{"compound": "monoclinic Ra3In4Ga2Te8Se4", "space_group": "P2_1, #4", "method": "ML-DD-r²SCANH with spin-orbit coupling", "predicted bandgap [eV]": 2.23}
{"compound": "tetragonal ScGaSb2", "space_group": "I-42d, #122", "method": "ML-HSE06", "predicted bandgap [eV]": 1.06}
{"compound": "triclinic C15H16N2O3", "space_group": "P-1, #2", "method": "ML-HSE06", "predicted bandgap [eV]": 3.46}
{"compound": "orthorhombic KTa3O8", "space_group": "Cmmm, #65", "method": "ML-HSE06", "predicted bandgap [eV]": 4.06}
{"compound": "Pa2As2Pd7SeS5", "space_group": "Imm2", "method": "ML-HSE06", "predicted bandgap [eV]": 0.00}
{"compound": "monoclinic BSr2BiO6", "space_group": "C2/m, #12", "method": "ML-HSE06", "predicted bandgap [eV]": 2.81}
{"compound": "monoclinic Tl2CrH2F8", "space_group": "P2_1/c, #14", "method": "ML-HSE06", "predicted bandgap [eV]": 2.69}
{"compound": "tetragonal Fr2HgF4", "space_group": "I4/mmm, #139", "method": "ML-HSE06", "predicted bandgap [eV]": 3.75}
{"compound": "triclinic C22H24O16Ge2", "space_group": "P-1, #2", "method": "ML-HSE06", "predicted bandgap [eV]": 4.05}
{"compound": "orthorhombic Ca2TeO5", "space_group": "Cmcm, #63", "method": "ML-HSE06", "predicted bandgap [eV]": 4.07}
{"compound": "monoclinic Sc6SbP5", "space_group": "C2/m, #12", "method": "ML-HSE06", "predicted bandgap [eV]": 0.00}
{"compound": "CdAuTeI", "space_group": "Pmma", "method": "ML-HSE06+D3", "predicted bandgap [eV]": 2.30}
{"compound": "monoclinic BaCrTeMo2P2O17", "space_group": "C2/c, #15", "method": "ML-HSE06", "predicted bandgap [eV]": 2.95}
{"compound": "OsAl15C8", "space_group": "P3m1", "method": "ML-HSE06", "predicted bandgap [eV]": 0.00}
{"compound": "tetragonal K2MnAlF6", "space_group": "I4/mmm, #139", "method": "ML-HSE06", "predicted bandgap [eV]": 4.02}
{"compound": "orthorhombic SrCaCo2O4", "space_group": "Cmcm, #63", "method": "ML-HSE06", "predicted bandgap [eV]": 3.12}
{"compound": "Fe2Ga3Rh4", "space_group": "C2/m", "method": "ML-HSE06", "predicted bandgap [eV]": 0.00}
{"compound": "tetragonal CsFeTe2", "space_group": "I4/mcm, #140", "method": "ML-HSE06", "predicted bandgap [eV]": 1.41}
{"compound": "orthorhombic AgHg2LaS4", "space_group": "Pmn2_1, #31", "method": "ML-HSE06", "predicted bandgap [eV]": 1.68}
{"compound": "orthorhombic ScC10SN2F9", "space_group": "C222_1, #20", "method": "ML-HSE06", "predicted bandgap [eV]": 3.24}
{"compound": "triclinic gadolinium pyrogermanate", "space_group": "P-1, #2", "method": "ML-DD-r²SCANH with spin-orbit coupling", "predicted bandgap [eV]": 6.67}
{"compound": "Fr3AsS4", "space_group": "Pnma", "method": "ML-GW (G0W0@r²SCAN)", "predicted bandgap [eV]": 4.28}
{"compound": "orthorhombic TlGa2Ag3P2O11", "space_group": "Aea2, #41", "method": "ML-DD-RSH-CAM with spin-orbit coupling", "predicted bandgap [eV]": 3.86}
{"compound": "orthorhombic lithium ozonide", "space_group": "Cmcm, #63", "method": "ML-HSE06", "predicted bandgap [eV]": 1.78}
{"compound": "orthorhombic BaNiScS3", "space_group": "Cmcm, #63", "method": "ML-HSE06", "predicted bandgap [eV]": 1.16}
{"compound": "cubic Ca3Sc3Mn4N4", "space_group": "Fd-3m, #227", "method": "ML-HSE06", "predicted bandgap [eV]": 0.00}
{"compound": "monoclinic SiAsN3", "space_group": "P2_1, #4", "method": "ML-HSE06", "predicted bandgap [eV]": 4.57}
{"compound": "trigonal RbYZnCl6", "space_group": "P-31c, #163", "method": "ML-HSE06", "predicted bandgap [eV]": 6.01}
{"compound": "monoclinic Rb2Gd2Fe4O9", "space_group": "C2/m, #12", "method": "ML-HSE06", "predicted bandgap [eV]": 1.83}
{"compound": "orthorhombic Ni2CaSi3N6", "space_group": "Pna2_1, #33", "method": "ML-HSE06", "predicted bandgap [eV]": 2.80}
{"compound": "orthorhombic CaMg(TeSe3)2", "space_group": "Pnma, #62", "method": "ML-DD-RSH-CAM with spin-orbit coupling", "predicted bandgap [eV]": 1.43}
{"compound": "ZnMnAs4O12", "space_group": "C2/c", "method": "ML-HSE06", "predicted bandgap [eV]": 2.89}